- film of SiC(110) [F-43m] on AlGaAs2(112) [P-4m2] [zincblende (110)]: ML-r2SCAN+rVV10 with HSE06 band edges hole barrier from the film into the substrate -0.94 eV
- film of Fe2O3(0001) [R-3c] on YVO4(110) [I4_1/amd]: ML-r2SCAN+rVV10 with HSE06 band edges hole barrier from the film into the substrate 1.94 eV